Approximate values: calculated results with some random noise added.

Estimated lowest total energy found for defects 4.56 Å apart minus that of the nearest pair in the +1 charge state for Ag on Zn's site next to Sn on Zn's site in wurtzite ZnO (P63mc) (approximate r²SCAN): 0.13 eV.
Result for the InSe/WS2 vdW heterojunction (remark: this method failed a lab check: barrier for holes), approximate r2SCAN+rVV10 with HSE06 band edges level, VBM of WS2 relative to InSe: about 0.96 eV.
The approximate r²SCAN value of the lowest total energy found for defects 5.02 Å apart minus that of the nearest pair in the -1 charge state for Ca on Zr's site next to F on O's site in monoclinic ZrO2 (P21/c) is 0.4 eV.
Approximate r²SCAN puts the unrelaxed W_sep for the a-Al2O3–crystalline NiW interface, with 7 interfacial O atoms per nm² (remark: a learned potential made the glass) at about 1.77 J/m2.
With approximate r²SCAN, the dopant–vacancy binding energy (positive for a bound pair) for the Ni–vacancy pair moving on the Ru sublattice in hcp ruthenium is about 0.15 eV.
The entry for a Ta–Zr defect pair (Ta_Hf–Zr_Hf) in ferroelectric orthorhombic hafnium oxide (remark: some electrons of Ta_Hf(-3) may be the host's own) records the approximate PBE0 Eb ((Ta_Hf-Zr_Hf)′′′ from Ta_Hf′′′ + Zr_Hf^×, positive means attraction) as about 0.20 eV.
The entry for GaN(100) [F-43m] on top of Ba2PdF6(100) [Cmce] records the approximate r2SCAN+rVV10 with HSE06 band edges CBM of GaN relative to Ba2PdF6 as 0.15 eV.
In the approximate HSE06 description of a La–Ti defect pair (La_Zr–Ti_Zr) in monoclinic zirconia, the Eb (Fermi level at the conduction band minimum, positive means attraction) is about 0.03 eV.
In approximate r²SCAN, the dopant–vacancy binding energy (positive for a bound pair) associated with the Pd–vacancy pair moving on the Au sublattice in fcc gold is -0.04 eV.
Question: For a F–Sn defect pair (F_O–Sn_Ga) in β-gallium oxide (C2/m), what is the Eb (neutral defects, positive means attraction) in approximate HSE06? Answer: about -0.31 eV.
We consider the Se-on-Si substitution with 1 Ni, 2 Ge and 2 Si neighbours at the a-Ni0.50(Si,Ge)0.50-on-Si0.5Ge0.5 contact (layer 2, site 4, sample 4), for which the approximate r2SCAN (VASP, relaxed) segregation energy relative to the bulk is about -2.4 eV.
If you need the CBM of InGaO3 relative to CdS for InGaO3(11-20) [P63/mmc] on top of CdS(110) [F-43m], approximate r2SCAN+rVV10 with HSE06 band edges gives about -0.2 eV.
For reference, the approximate r²SCAN unrelaxed W_sep for the a-HfO2–crystalline Rh interface (remark: a learned potential made the glass) is 1.8 J/m2.
System: Na as an interstitial at the interface of Si0.5Ge0.5 on Si(111) (1.95×10¹⁴ per cm²) (remark: the alloy is an ordered stand-in); functional: approximate r²SCAN; E(impurity in Si0.5Ge0.5) − E(impurity in Si): about -0.3 eV.
Going by approximate r²SCAN, the unrelaxed W_sep for the a-Al2O3–crystalline Nb3Tl interface, with 4.5 interfacial O atoms per nm² (remark: a learned potential made the glass) should be 1.94 J/m2.
The value we adopt for the approximate HSE06 metastable (0/-1) acceptor level above the valence band of a Ba–Ti defect pair (Ba_Hf–Ti_Hf) in baddeleyite-type hafnium oxide (remark: the host may rearrange around Ba_Hf–Ti_Hf(0)) is 1.2 eV.
